Predictions of a model fitted to DFT for materials that may not exist (not simulated directly):

We ran ML-r2SCAN + SOC on Tl2SrSnCl6 (Cm) and found that its conduction spin splitting is 50.7 meV.

When Mo₃O₁₆SbSn₃V (Pm, No. 6) is calculated with ML-r2SCAN + SOC, the conduction spin splitting is 1.4 meV.